Estimated by a model fitted to DFT

## film of In(101) on GaP(111)B
ML-estimated r2SCAN+rVV10 results
remark: this method failed a lab check: work of separation
work of separation: 1.38 J/m2

## film of hexagonal NbN(10-10) on InNbO4(110)
ML-estimated r2SCAN+rVV10 results
remark: this method failed a lab check: work of separation
work of separation: 1.32 J/m2

## film of MoSi2(001) on TiTc(111)
ML-estimated r2SCAN+rVV10 results
work of separation: 5.31 J/m2

## film of Cu(111) on Fe2B(001)
ML-estimated r2SCAN+rVV10 results
work of separation: 3.74 J/m2

## film of Y3Ge5(011) on PdGe(011)
ML-estimated r2SCAN+rVV10 results
work of separation: 1.75 J/m2

## film of CoSn(0001) on hexagonal C(0001)
ML-estimated r2SCAN+rVV10 results
work of separation: 0.3 J/m2

## film of SrAg5(0001) on Rh(111)
ML-estimated r2SCAN+rVV10 results
work of separation: 3.02 J/m2

## film of TiO2(100) [P42/mnm] on TiS2(0001)
ML-estimated r2SCAN+rVV10 results
work of separation: 0.25 J/m2

## Ru(0001) bonded to NbB(111)
ML-estimated r2SCAN+rVV10 results
remark: this method has passed no lab check, and failed one on pairs that react
work of separation: 5.29 J/m2

## film of Nb(100) on FeSi(100)
ML-estimated r2SCAN+rVV10 results
remark: this method failed a lab check: work of separation
work of separation: 4.41 J/m2

## film of AlB2-type YSi2(11-20) on SnS(100)
ML-estimated r2SCAN+rVV10 results
remark: this method failed a lab check: work of separation
work of separation: 0.58 J/m2

## Pnma GeS(100) on P-3m1 CaMg2N2(10-11)
ML-estimated r2SCAN+rVV10 results
work of separation: 0.9 J/m2

## film of HoRh(111) on In(001)
ML-estimated r2SCAN+rVV10 results
work of separation: 2.66 J/m2

## film of TiSi2(010) [Fddd] on TaSi2(0001)
ML-estimated r2SCAN+rVV10 results
work of separation: 4.14 J/m2

## film of LaTe(100) on K3OI(100)
ML-estimated r2SCAN+rVV10 results
remark: this method failed a lab check: work of separation
work of separation: 1.39 J/m2

## film of TaNi2(112) on Ag(100)
ML-estimated r2SCAN+rVV10 results
work of separation: 2.59 J/m2

## film of PrMg(100) on Ti4O5(101)
ML-estimated r2SCAN+rVV10 results
work of separation: 2.9 J/m2

## film of LaCu2(0001) on RuO2(101)
ML-estimated r2SCAN+rVV10 results
work of separation: 3.46 J/m2

## film of LaRu2(110) on Bi2Al4O9(010)
ML-estimated r2SCAN+rVV10 results
remark: this method failed a lab check: work of separation
work of separation: 2.48 J/m2

## film of Ga2Se3(010) on ErNiSb(110)
ML-estimated r2SCAN+rVV10 results
work of separation: 1.36 J/m2

## Pm-3n Mo3Ga(110) on Im-3m W(110)
ML-estimated r2SCAN+rVV10 results
work of separation: 5.18 J/m2

## Cu3Au(111) bonded to Na2O(111)
ML-estimated r2SCAN+rVV10 results
remark: this method failed a lab check: a work of adhesion's change between two substrates
work of separation: 0.61 J/m2

## film of PtTe2(0001) on ScNi2(111)
ML-estimated r2SCAN+rVV10 results
work of separation: 2.27 J/m2

## film of MgWO4(110) on Ba3W2O9(01-12)
ML-estimated r2SCAN+rVV10 results
work of separation: 0.77 J/m2